the Al0.25In0.75As–Ga0.125In0.875As heterointerface, strained to GaSb (001) was studied in ML-HSE06 + spin-orbit coupling (remark: this method failed a lab check), where its conduction band lineup (second layer measured from the first layer) equals -0.3 eV.

rhombohedral Sr8Si(10-14) surface (R-3) was studied in ML-r2SCAN, where its work function φ equals 2.5 eV.

Within ML-r²SCAN with HSE06 band edges, the interface between Zr2Pd and SiGe(110) (remark: this method failed a lab check) is found to have an n-type Schottky barrier height of 0.6 eV.

MgI2·2H2O (C2/m) was studied in ML-r²SCAN+rVV10 (remark: without LO-TO splitting), where its highest phonon wavenumber at q = 0 (without LO–TO splitting) equals 3599 1/cm.

TiAlN2(110) [rock salt (100)] on LiTaO3(11-20) was studied in ML-r²SCAN+rVV10 (remark: this method failed a lab check), where its work of separation W_sep equals 2.0 J/m².

a Cu(001)/N-terminated Ti3AlN(001) stack was studied in ML-r²SCAN+rVV10 (remark: this method failed a lab check), where its work of separation W_sep equals 2.9 J/m².

Within ML-r²SCAN with HSE06 band edges, La on Ba's site in Ba3SrMg2W2O12 (R3m) (in the growth that favours it most) (remark: further charges may be stable) is found to have a formation energy with the Fermi level at midgap of -1.3 eV.

La3SmCr4O12 (Pm) was studied in ML-r²SCAN+U, where its modulus of rigidity (G) equals 99 GPa.

tetragonal K3Tl2Fe4CuCl19 (P4_2/nnm) was studied in ML-r²SCAN+U+rVV10, where its formation enthalpy equals -1.3 eV/atom.

tetragonal VO(NO3)2 (I4/mcm) was studied in ML-r²SCAN+U, where its effective mass of electrons equals 6 m0.

Within ML-r2SCAN, amorphous SiO2/HfO2 with a mixed-oxide dipole layer (75% Nd, 25% Al) (remark: a learned potential made the glass; this method failed a lab check; the HfO2 is largely crystalline) is found to have a threshold voltage shift ΔV_th of -0.46 V.

Within ML-r²SCAN+rVV10, monoclinic Rb3Sb2Br9 (P2_1/c) is found to have an effective mass of electrons of 0.8 m0.

amorphous Zr0.9Sn0.1Te2 on GaN was studied in ML-r²SCAN with hybrid band edges (remark: a learned potential made the glass; this method failed a lab check), where its conduction band lineup (insulator measured from the semiconductor) equals 0.9 eV.

Within ML-r2SCAN, Mn2Bi3Te3Rh2 (P4mm) is found to have a formation enthalpy of -0.3 eV/atom.

Ag6InSb (Pmm2) was studied in ML-r2SCAN, where its bulk elastic modulus equals 88 GPa.

orthorhombic Cs3Mn2H2Cl5 (Immm) was studied in ML-r²SCAN+rVV10, where its effective mass of electrons equals 5 m0.

Within ML-r2SCAN, orthorhombic Cu3PTe4 (Pmmm) is found to have a bulk elastic modulus of 65 GPa.

Within an ML model of a dielectric-dependent hybrid + spin-orbit coupling, KSbO3/AgNb0.75Sb0.25O3 on Sr0.5Pb0.5Sn0.5Ti0.5O3(001) (remark: this method failed a lab check) is found to have a valence band lineup (first layer measured from the second layer) of -0.8 eV.

Within ML-r²SCAN+rVV10, amorphous As26S50Te24 (remark: a learned potential made the glass) is found to have a Young's modulus of elasticity of 16 GPa.

Within ML-r2SCAN, rhombohedral FeCoSiTc2Pd (R-3) is found to have an estimated band-gap energy of 0.0 eV.

Within ML-r2SCAN, monoclinic K2NaBiO3 (C2/m) is found to have a modulus of rigidity (G) of 16 GPa.

orthorhombic K14Sn2Se3O5 (Pnnm) was studied in ML-r2SCAN, where its effective mass of holes equals 6 m0.

Within ML-r2SCAN, non-crystalline SiO2–ZnO–Al2O3 (71.7 mol% SiO2, 21.4 mol% ZnO, 7 mol% Al2O3) (remark: a learned potential made the glass) is found to have an ε_s of 5.4.

Within ML-r²SCAN with HSE06 band edges, a zirconium-on-yttrium substitution in tetragonal Y4Si2O7Se3 (I4_1/amd) (remark: further charges may be stable) is found to have a (0/-) charge transition level above the VBM of 2.9 eV.

Within ML-r2SCAN, Sr2AgPuO6 (C2/m) is found to have a formation enthalpy of -2.5 eV/atom.

monoclinic Sr(N3)Cl (P2_1/m) was studied in ML-r²SCANh (remark: without LO-TO splitting), where its highest phonon wavenumber at q = 0 (without LO–TO splitting) equals 2192 1/cm.

non-crystalline Si0.71Ta0.29O1.12N0.68 was studied in ML-r2SCAN (remark: a learned potential made the glass), where its E_form equals -2.1 eV/atom.

monoclinic Ca5N3(100) surface (C2/m) was studied in an ML model of the study of adsorption in HSE06 (starting from r²SCAN+rVV10's structures), where its HSE06 adsorption energy of H equals -1.4 eV.

A lithium-on-magnesium substitution in monoclinic BiMgVO5 (P2_1/c) was studied in ML-r²SCAN with HSE06 band edges (remark: further charges may be stable), where its (0/-) charge transition level above the VBM equals 0.9 eV.

Within ML-r²SCAN+rVV10, averaged at 300 K, triclinic C10H18N4O6 (P-1) is found to have a ⟨m_h*⟩ of 10 m0.

Within ML-r2SCAN, monoclinic Sr2Zr5N8 (Cm) is found to have a modulus of rigidity (G) of 86 GPa.

Within ML-HSE06 + spin-orbit coupling, the InSb0.5625P0.4375–AlSb heterointerface, strained to InP (001) (remark: this method failed a lab check) is found to have a conduction band lineup (second layer measured from the first layer) of 0.5 eV.